Wherever a method is named below, the value is a machine-learned estimate of what it would give, not a calculation or measurement. Some random noise has been added.

According to ML-HSE06 hybrid DFT, the E_bind (energy released on pairing) for neutral pair from neutral constituents for hafnium at an interstitial site next to vanadium at a substitutional site in diamond-cubic germanium (Fd-3m) equals about 2.0 eV.
The segregation energy (best interface site versus semiconductor bulk, negative values favour pile-up) that ML-r2SCAN meta-GGA assigns to an extra F atom between lattice sites in the interfacial region of CoAl/Si(100) (remark: an idealized interface) is about -1.96 eV.
The impurity-modified work of separation obtained with ML-r2SCAN+rVV10 for TiAl(101) on ZrO₂(210) (polar orthorhombic hafnia type) with S at 9.5 atoms per nm² trapped beneath the film (remark: this method failed a lab check: a work of adhesion's change between two substrates) is 0.6 J/m2.
Density functional theory with ML-r2SCAN meta-GGA puts the relaxed work of separation (impurity left on the energetically preferred surface) for a layer of CuZn(110) on a substrate of CuAl2-structured Ni₂B(101) with Zr at 1/4 monolayer coverage sandwiched between them (remark: not checked against measurements) at about 2.6 J/m2.
At the ML-r2SCAN meta-GGA level, the segregation energy for Li at an interstitial site at the plane of contact between Hf₃Si₂ and Si(111) (remark: an idealized interface) is -0.3 eV.
Evaluating the relaxed separation work for Co2Si-structured Ni₂Si(100) covered first with Mn at a coverage of 0.30 ML and then with Ta(110) (remark: not checked against measurements) with ML-r2SCAN meta-GGA gives 4.3 J/m2.
